Surrogate-model predictions

Task: estimate the surrogate r2SCAN+rVV10 result for K(111) [Im$\bar{3}$m]/Rh(110) [Fm$\bar{3}$m].
Answer: interface separation energy 1.51 J/m^2

Task: estimate the surrogate r2SCAN+rVV10 result for SrMg(111) [Pm$\bar{3}$m]/CaMg$_{2}$N$_{2}$(0001) [P$\bar{3}$m1] (remark: this method failed a lab check: work of separation).
Answer: interface separation energy 1.02 J/m^2

Q: What does surrogate r2SCAN+rVV10 give for Pd$_{3}$S(001) [Cmcm]/Ca$_{2}$Nb$_{2}$O$_{7}$(110) [Fd$\bar{3}$m] (remark: this method failed a lab check: work of separation)?
A: The interface separation energy is 0.64 J/m^2.

Task: estimate the surrogate r2SCAN+rVV10 result for R-3m Sb(0001) on I4/mcm Cr5B3(112).
Answer: interface separation energy 2.22 J/m^2

Task: estimate the surrogate r2SCAN+rVV10 result for Al(110) [Fm$\bar{3}$m]/Pd$_{5}$B$_{2}$(100) [C2/c].
Answer: interface separation energy 3.89 J/m^2

Q: What does surrogate r2SCAN+rVV10 give for MnO(100) [Fm$\bar{3}$m]/Ge(100) [Fd$\bar{3}$m]?
A: The interface separation energy is 0.96 J/m^2.

Task: estimate the surrogate r2SCAN+rVV10 result for Pm(0001) [P6$_{3}$/mmc]/K$_{2}$Se$_{3}$(110) [Cmc2$_{1}$] (remark: this method failed a lab check: work of separation).
Answer: interface separation energy 2.11 J/m^2

Task: estimate the surrogate r2SCAN+rVV10 result for GeO$_{2}$(100) [P4$_{2}$/mnm]/NdOCl(001) [P4/nmm].
Answer: interface separation energy 0.36 J/m^2

Q: What does surrogate r2SCAN+rVV10 give for W(110) [Pm$\bar{3}$n]/MoC(10$\bar{1}$0) [P$\bar{6}$m2]?
A: The interface separation energy is 5.76 J/m^2.

Task: estimate the surrogate r2SCAN+rVV10 result for MoSi$_{2}$(001) [I4/mmm]/Cr(110) [Im$\bar{3}$m].
Answer: interface separation energy 3.8 J/m^2

Q: What does surrogate r2SCAN+rVV10 give for Bi(01$\bar{1}$2) [R$\bar{3}$m]/CoAl(110) [Pm$\bar{3}$m]?
A: The interface separation energy is 1.9 J/m^2.

Q: What does surrogate r2SCAN+rVV10 give for P63/mmc Dy(0001) on Pbcn W2C(010)?
A: The interface separation energy is 4.3 J/m^2.

Task: estimate the surrogate r2SCAN+rVV10 result for V(110) [Im$\bar{3}$m]/CdSnAs$_{2}$(110) [I$\bar{4}$2d] (remark: this method failed a lab check: work of separation).
Answer: interface separation energy 2.84 J/m^2

Task: estimate the surrogate r2SCAN+rVV10 result for YB$_{12}$(100) [Fm$\bar{3}$m]/TaN(10$\bar{1}$1) [P$\bar{6}$2m].
Answer: interface separation energy 3.31 J/m^2

Q: What does surrogate r2SCAN+rVV10 give for Mo(110) on rutile-structured TiO$_{2}$(101) (remark: this method failed a lab check: a work of adhesion's change between two substrates)?
A: The work of interfacial separation per unit area is 2.5 J/m^2.

Q: What does surrogate r2SCAN+rVV10 give for Pnnm Bi2O2S(021) on Fm-3m K2PdCl6(111)?
A: The interface separation energy is 0.33 J/m^2.

Task: estimate the surrogate r2SCAN+rVV10 result for TbMg(100) [Pm$\bar{3}$m]/Mg$_{3}$Sb$_{2}$(0001) [P$\bar{3}$m1] (remark: this method failed a lab check: work of separation).
Answer: interface separation energy 1.77 J/m^2

Q: What does surrogate r2SCAN+rVV10 give for P-3m1 ZrTe2(0001) on Fm-3m Cs2PtCl6(110) (remark: this method failed a lab check: work of separation)?
A: The interface separation energy is 0.17 J/m^2.

Q: What does surrogate r2SCAN+rVV10 give for PtSb(10$\bar{1}$0) [P6$_{3}$/mmc]/PdCoO$_{2}$(01$\bar{1}$2) [R$\bar{3}$m]?
A: The interface separation energy is 1.08 J/m^2.

Task: estimate the surrogate r2SCAN+rVV10 result for ThOSe(001) [P4/nmm]/BaO(100) [Fm$\bar{3}$m].
Answer: interface separation energy 0.45 J/m^2

Q: What does surrogate r2SCAN+rVV10 give for TmAu(100) [Pm$\bar{3}$m]/NbPd$_{3}$(112) [I4/mmm]?
A: The interface separation energy is 3.38 J/m^2.

Task: estimate the surrogate r2SCAN+rVV10 result for P3121 Se(10-10) on I-42d ZnGeAs2(110).
Answer: interface separation energy 0.32 J/m^2

Q: What does surrogate r2SCAN+rVV10 give for F-43m CdSe(110) on Fm-3m Li2Se(110)?
A: The interface separation energy is 0.98 J/m^2.

Task: estimate the surrogate r2SCAN+rVV10 result for Bi$_{4}$Se$_{3}$(0001) [R$\bar{3}$m]/GeS(001) [Pnma] (remark: this method failed a lab check: work of separation).
Answer: interface separation energy 0.29 J/m^2